Rough figures, taken from calculations and perturbed at random

Formula & Case & Method & Binding energy E$_{b}$ (> 0 is attractive) for (Si$_{\mathrm{Hf}}$-Ta$_{\mathrm{Hf}}$) (q = +1) formed from Si$_{\mathrm{Hf}}$ (q = 0) + Ta$_{\mathrm{Hf}}$ (q = +1) [eV] \\
\hline
monoclinic hafnium oxide & Si-Ta pair (Si$_{\mathrm{Hf}}$–Ta$_{\mathrm{Hf}}$) & approximate HSE06 & 0.1 \\